Q: What does ML-r2SCAN with HSE06 band edges give for a U self-interstitial in K2 Li4 O6 U1 (space group P3̄m1) (Δμ at the growth limit of lowest defect ΔH_f) (remark: further charges may be stable)?
A: The formation energy with the Fermi level at midgap is 4.2 eV.

Q: What does ML-r2SCAN+rVV10 with HSE06 band edges give for the 1L-PdSe₂/HfN(100) interface (remark: this method failed a lab check)?
A: The electron barrier height is 1.0 eV.

Task: estimate the ML-HSE06 result for a Te-on-Sn substitution in As3 Mg2 P1 Sn2 (space group C2) (remark: further charges may be stable).
Answer: acceptor level (−1/0) above E_v 1.7 eV

Q: What does ML-r2SCAN+U give for Mg1 Ni2 O6 Te1 (space group P2₁/c)?
A: The electron effective mass is 0.4 m_0.

Task: estimate the ML-r2SCAN+rVV10 result for the 1L-WSSe (Se side down)/Ru(112̄0) interface.
Answer: ideal work of separation (unrelaxed) 1.4 J/m²

Task: estimate the ML-r²SCAN result for Pt2 Zn3 (space group P6̄2m).
Answer: E_form -0.5 eV atom⁻¹

Task: estimate the ML-r²SCAN result for C1 F16 Zn6 (space group I4̄3m).
Answer: electron effective mass 0.6 m_0

Q: What does ML-r2SCAN+rVV10 give for Br4 Cs2 I2 Pu1 (space group I4/mmm)?
A: The E_form is -1.8 eV atom⁻¹.

Q: What does ML-r2SCAN+rVV10 give for Hf1 Se1(101̄1) (space group P6̄m2)?
A: The surface energy σ is 1.7 J/m².

Task: estimate the ML-r2SCAN+rVV10 result for Al8 As9 In1 Sr2(001) (space group P1̄).
Answer: surface energy σ 0.7 J/m²

Task: estimate the ML-r2SCAN+rVV10 on a learned potential's paths result for Al migration by the vacancy mechanism in Al2CdTe2Se2 (space group I-4) (charge: 1, path: the easiest).
Answer: migration energy barrier 1.2 eV

Q: What does ML-r2SCAN+rVV10 give for amorphous Si83W17 oxide (remark: a learned potential made the glass)?
A: The formation energy is -2.8 eV atom⁻¹.

Task: estimate the ML-r²SCAN result for CdS(0001) contacted by ScNiSi.
Answer: interface energy -0.8 J/m²

Q: What does ML-HSE06 give for Mg2ZnO3 (space group P-3m1)?
A: The high-frequency dielectric constant is 3.4.

Q: What does ML-r²SCAN give for C₁₆H₂₆Co₂O₄P₂ (space group P1̄) (300 K)?
A: The isotopically pure lattice thermal conductivity is 1.6 W m-1 K-1.

Task: estimate the ML-r2SCAN with HSE06 band edges result for Li on Mg's site in Mg2VN3 (space group Cmc21) (remark: further charges may be stable).
Answer: acceptor level (−1/0) above E_v 0.5 eV

Q: What does ML-r2SCAN with HSE06 band edges give for 6H-SiC(0001̄) contacted by MoPt₂Si₃ (remark: this method failed a lab check)?
A: The electron barrier height is 1.1 eV.

Task: estimate the ML-r2SCAN with HSE06's shift result for amorphous Si61Ge22Al17 oxide (remark: a learned potential made the glass; this method failed a lab check).
Answer: predicted E_g (Tauc) 5.7 eV

Task: estimate the ML-r2SCAN+rVV10 result for Cl4 Li1 Na1 Pb1 (space group P1).
Answer: predicted band gap 4.2 eV

Q: What does ML-r2SCAN+rVV10 give for Bi1 Ge1 In1(010) (space group Pnma)?
A: The surface energy σ is 0.5 J/m².

Task: estimate the ML-r2SCAN+rVV10 with HSE06 band edges result for the RuAl(110)/NaF(110) interface.
Answer: electron barrier height 3.0 eV

Q: What does ML-HSE06 give for an Al-on-Be antisite defect in Al2 As4 Be1 Bi6 Mg9 Si1 (space group I4̄2m) (remark: further charges may be stable)?
A: The donor level (0/+1) above E_v is 0.9 eV.

Task: estimate the ML-r2SCAN+rVV10 with HSE06 band edges result for the Ni(111)/MgO(110) interface.
Answer: electron barrier height 3.2 eV

Task: estimate the ML-HSE06 result for nickel metaphosphate(110) (space group P1̄) (from the bulk band edges).
Answer: IP 9.2 eV

Task: estimate the ML-r2SCAN+rVV10 result for a-C-Ir-H-N (29 at.% Ir, 28 at.% H and 8 at.% N, balance C, 2.899 g/cm3) (remark: a learned potential made the glass).
Answer: Young's modulus E 362 GPa

Task: estimate the ML-r2SCANh result for Hf1 N2 Sr1 (space group R3̄m).
Answer: static ε_r 99

Task: estimate the ML-r2SCAN+rVV10 result for Se2 Te1 Y2 (space group P1̄).
Answer: hole effective mass m_p* 0.6 m_0

Q: What does ML-HSE06+SOC give for the interface of In₀.₆₂₅Al₀.₃₇₅As₀.₈₇₅Sb₀.₁₂₅ with InₓAl₁₋ₓAs (x = 0.3125), pseudomorphic on GaSb(110) (remark: this method failed a lab check)?
A: The E_c(second layer) - E_c(first layer) is 0.2 eV.

Q: What does ML-HSE06+SOC give for the interface of GaP with GaAs₁₋ₓPₓ (x = 0.4375), pseudomorphic on GaAs(001) (remark: this method failed a lab check)?
A: The E_v(first layer) - E_v(second layer) is -0.2 eV.

Q: What does ML-r²SCAN give for B4 Ba16 Np3 O48 U9 (space group Imm2)?
A: The hole effective mass m_p* is 25 m_0.

Task: estimate the ML model of a dielectric-dependent hybrid+SOC result for the interface of β-Al₀.₂₅In₀.₂₅Ga₁.₅O₃ with β-AlₓIn₁₋ₓGaO₃ (x = 0.5), pseudomorphic on β-Ga₂O₃(2̄01) (remark: this method failed a lab check).
Answer: E_v(first layer) - E_v(second layer) -0.3 eV

Q: What does ML-r²SCAN give for Hf4 Ir3 N1(001) (space group I4/mmm)?
A: The work function φ is 3.5 eV.